Machine-learning estimates for materials that may not exist.

Ti2Ir2Ru intermetallic (I4/mmm)
functional: ML-r2SCAN
hydrostatic bulk modulus: 258 GPa

tantalum chromium gold carbide (Ta12CrAu5C6) (P-62m)
functional: ML-r2SCAN
magnetization M: 0.001 μB per atom

strontium indium ruthenium germanide (Sr2InRuGe2) (Ibam)
functional: ML-r2SCAN+rVV10
R at λ = 633 nm: 46.9 %

ZrTiSbAs (P6_3mc)
functional: ML-r2SCAN
energy of formation including the spin-orbit interaction: -1.00 eV atom⁻¹